| formula | space group | functional | wavelength at the reflectance minimum [nm] |
|---|---|---|---|
| MgCo2B2 | Fddd | ML-r2SCAN | 472 |
| Nd-Pd-Bi compound NdPd2Bi2 | P4/nmm | ML-r2SCAN | 540 |
| Ca2TiGa2Ge12Pt6 | P-3m1 | ML-r2SCAN | 562 |
| Ir-Zn-Ga compound Ir3Zn2Ga2 | Cmmm | ML-r2SCAN | 500 |
| Co-Ir-Al compound CoIr5Al4 | P4/mmm | ML-r2SCAN | 542 |
| Y2Pt2In | P4/mbm | ML-r2SCAN | 485 |
| Y2SnAs | R-3m | ML-r²SCAN+rVV10 | 518 |
| GeSn13 | C2/m | ML-r2SCAN | 555 |